Properties predicted by machine learning for real and hypothetical materials (not calculations)

We ran ML-DFT-r2SCAN on the (112) facet of praseodymium tantalum oxide (Pr₃TaO₇) (Cmcm, orthorhombic) and found that its r²SCAN adsorption energy of H is 0.52 eV.
We ran ML-r2SCAN+rVV10 on the Ni₂B(112) (CuAl2 type)–Pd(111) interface (remark: this method failed a lab check) and found that its work of separation is 3.98 J/m2.
When amorphous Hf68Co32 oxide is calculated with ML-r2SCAN with HSE06's shift (remark: a learned potential made the glass; this method failed a lab check), the estimated Tauc gap energy E_T is 4.27 eV.
When a Ca₃GeO(121) (Imma)/BaSe₃(100) (P4̄2₁m) junction is calculated with ML-r2SCAN+rVV10 (remark: this method failed a lab check), the work of separation is 1.76 J/m2.
When the (100) surface of KNbO3 (P4mm) is calculated with ML-r2SCAN+rVV10, the surface energy is 0.99 J/m2.
We ran ML-r2SCAN, quasi-harmonic to first order on BrLa₅N₂Sb (P1, triclinic) and found that its mean linear thermal expansion coefficient at 300 K from r2SCAN is 10.6 ppm/°C.
We ran ML-DFT-r2SCAN on chromium silicide (CrSi₃) (Fmmm, orthorhombic) and found that its incompressibility is 167 GPa.
When a-Si₀.₅₁Ta₀.₂₈Sr₀.₂₁O₁.₀₉N₀.₅₆ is calculated with ML-DFT-HSE06 (remark: a learned potential made the glass), the estimated electronic band gap taking tail states into account is 3.61 eV.
When P63/mcm Nb5N6(10-10) on Fm-3m Rb2PbCl6(100) is calculated with ML-r2SCAN+rVV10 (remark: this method failed a lab check), the work of separation is 1.66 J/m2.
We ran ML-r2SCAN+rVV10 on magnesium cadmium zinc sulfide (MgCdZn₂S₄) (I4̄2m, tetragonal) and found that its effective mass (holes) is 1.00 m_0.
We ran ML-DFT-HSE06 on N vacancy in C8H6Cl3NO (Pc) (remark: further charges may be stable) and found that its (0/+1) charge transition level above the VBM is 0.95 eV.
We ran ML-r2SCAN+rVV10 on the VN(001) (rock salt type)–CuZn(110) interface (remark: this method failed a lab check) and found that its work of separation is 1.51 J/m2.
When Ag12TiAl3 (Pmmm) is calculated with ML-DFT-r2SCAN, the estimated E_g is 0.00 eV.
When barium zirconium iridium oxide (Ba₂Zr₉IrO₉) (P6₃/m, hexagonal) is calculated with ML-DFT-r2SCAN, the estimated E_g is 0.00 eV.
We ran ML-r2SCAN with HSE06 band edges on the point defect Cl_Se in GeLiSe₂ (P1̄, triclinic) (at the chemical potential limit most favorable to the defect) (remark: further charges may be stable) and found that its ΔH_f (E_F = E_VBM + E_g/2) is 0.76 eV.
We ran ML-DFT-r2SCAN on strontium hafnium cadmium oxide (SrHf₆Cd₄O₁₇) (Cc, monoclinic) (at a temperature of 300 K) and found that its κ_L (isotopically pure) is 1.99 W m⁻¹ K⁻¹.